Surrogate-model predictions

[estimated HSE06] monoclinic HfO2 [P21/c], V_O vacancy next to a N atom at an interstitial site: binding energy (attraction positive) for v_O(+2) + N_i(+1) → v_O–N_i(+3) = 0.49 eV
[ML-estimated HSE06] α-SnO [P4/nmm], interstitial N atom immediately neighbouring Ta occupying one Sn site: energy gain upon Ta_Sn(+1) + N_i(-1) → Ta_Sn–N_i(0) = 0.83 eV
[estimated HSE06] 4H-SiC, P_C-Se_C complex: binding energy (positive if they attract) (Fermi level at the valence band's top) = -0.9 eV
[ML-estimated HSE06] monoclinic ZrO2 [P21/c], first-neighbour pair formed by In substituting for Zr and interstitial F: binding energy (attraction positive) for In_Zr(-1) + F_i(-1) → In_Zr–F_i(-2) = -0.02 eV
[ML-HSE06] corundum (Al2O3), Ca on Al's site next to Hf on Al's site: binding energy evaluated at the valence band's top = -0.18 eV
[surrogate HSE06] germanium, B at a Ge site paired with La at a Ge site: binding energy (attraction positive) for B_Ge(-1) + La_Ge(+1) → B_Ge–La_Ge(0) = 0.8 eV
[surrogate HSE06] orthorhombic Si2N2O, Lu-on-Si substitution directly beside Al at a site normally held by Si: neutral binding energy = 0.68 eV
[ML-estimated HSE06] α-GaN, Fe_i defect paired with Sn substituting for Ga at nearest-neighbour distance: binding energy of the complex formed via Sn_Ga(+1) + Fe_i(+1) → Sn_Ga–Fe_i(+2) = -0.59 eV